Estimated by a model fitted to DFT

ZrO2 [P42/nmc], vacancy-mediated Sb diffusion, tetragonal, on Zr's site, paired with a vacancy of Zr, charge -3; ML-predicted HSE06; migration barrier 3.12 eV
3C-SiC, complex of Ag on the C site and B in place of one Si atom; ML-estimated HSE06 (remark: shallow levels aren't counted); position of the +1/0 level above the VBM 0.85 eV
α-quartz SiO2, substitutional Cu on the Si site with N on the O sublattice as its nearest neighbour; ML-estimated HSE06; binding energy (attraction positive) for Cu_Si(-1) + N_O(0) → Cu_Si–N_O(-1) 2.36 eV
anatase TiO2, nearest-neighbor pair of a V_Ti vacancy and Si at an O site; ML-predicted HSE06 (remark: shallow levels aren't counted); location of ε(+4/+2) above the valence band edge 1.73 eV
GeO2, H in interstitial configuration carrying total charge -1, α-quartz; estimated HSE06; rate-limiting migration barrier 0.71 eV
rutile SnO2, Ga_O-Sc_Sn pair; ML-estimated HSE06; defect-pair binding energy for Ga_O(+1) + Sc_Sn(-1) → Ga_O–Sc_Sn(0) 1.09 eV
zinc-blende GaP, O_P-O_i complex; estimated HSE06 (remark: shallow levels aren't counted); distance of the +1/-1 level below the conduction band 0.85 eV
hexagonal BN, Sr on the B sublattice as a nearest neighbour of Mg on the B sublattice; ML-HSE06; defect-pair binding energy for Mg_B(-1) + Sr_B(0) → Mg_B–Sr_B(-1) 1.48 eV
monoclinic HfO2, Cu_i-O_i pair; ML-HSE06; binding energy (positive if they attract) (Cu_i(+2) + O_i(-2) → Cu_i–O_i(0)) 1.48 eV
AlAs, interstitial Br atom in charge state -1, zinc-blende; ML-predicted r2SCAN; diffusion barrier 1.11 eV
rock-salt MgO, B_Mg-Ni_i pair; ML-predicted HSE06 (remark: shallow levels aren't counted); position of the +1/0 level above the VBM 5.57 eV
wurtzite GaN, complex of Y replacing a Ga atom and interstitial N; estimated HSE06 (remark: shallow levels aren't counted); transition level below conduction band (+3/+2) 3.11 eV